Surrogate-model predictions

ML-predicted HSE06 run on ZnS [F-43m], Pd migration by the interstitial mechanism, zinc-blende, charge +3 finished: kinetic barrier to long-range diffusion = 0.87 eV